| compound | space group | theory | bulk resistivity at room temperature [μΩ·cm] |
|---|---|---|---|
| LiAg2N2 | I4/mmm, No. 139 | ML-r²SCAN | 14.5 |
| MgAl8Zn3Ge8 | P-4m2, No. 115 | ML-r²SCAN | 47 |
| Sc4CuZn2Al | P21, No. 4 | ML-PBEsol + SOC | 62 |
| LaMn2Co3Bi6 | P6/mmm, No. 191 | ML-r²SCAN | 51 |
| GaFe3Ni5 | P-62m, No. 189 | ML-GGA-PBEsol | 6.0 |
| Hf4Ti2Nb6C9 | P6/mmm, No. 191 | ML-r²SCAN | 32.5 |
| YZnGe | P63/mmc, No. 194 | ML-r²SCAN | 35.0 |
| LaTi4N5 | Immm | ML-r²SCAN | 55 |
| SrPtTi3 | I4mm, No. 107 | ML-r²SCAN | 50 |
| BaY2Cu3Si5Pb2 | R3m, No. 160 | ML-r²SCAN | 28.5 |
| Ca2Hf3Sc15Pt10 | Pmc21, No. 26 | ML-r²SCAN | 155 |
| BaAs3 | R-3m, No. 166 | ML-r²SCAN | 89 |
| La3Sb7 | Cmmm, No. 65 | ML-PBEsol + SOC | 54 |
| CsTl8Zn2Ag | Immm | ML-r²SCAN | 63 |
| Nd6Sc3Zn17Ge12P2 | Cmm2, No. 35 | ML-r²SCAN | 49 |
| Zr3C2P | P-3m1, No. 164 | ML-r²SCAN | 17.7 |
| BaIrSi2 | Cmcm, No. 63 | ML-GGA-PBEsol | 38.5 |
| Ta2O | Pnnm, No. 58 | ML-r²SCAN | 40.7 |
| Hf2Mg2ZrAlRh2 | P3m1, No. 156 | ML-GGA-PBEsol | 70 |
| Nb3Ge2N2 | P-6m2, No. 187 | ML-r²SCAN | 36.5 |
| titanium monosilicide (TiSi) | Cmcm, No. 63 | ML-r²SCAN | 17.9 |
| Li2Ag3Ge | P4/nmm | ML-r²SCAN | 14.7 |
| LaTe2Hf | Cmcm, No. 63 | ML-r²SCAN | 95 |
| RuGa | Pm-3m, No. 221 | ML-r²SCAN | 9.5 |